Estimated by a model fitted to DFT

HfO2 [Pca21], Nb_Hf substitution next to substitutional Nb on the Hf sublattice; estimated HSE06 (remark: shallow levels aren't counted); ε(+1/0) above the valence band maximum: 3.8 eV
SiC [P63mc], zirconium migration by the vacancy mechanism, 4H, on C's site, paired with a vacancy of C, charge +1; ML-estimated r2SCAN; migration barrier: 5.39 eV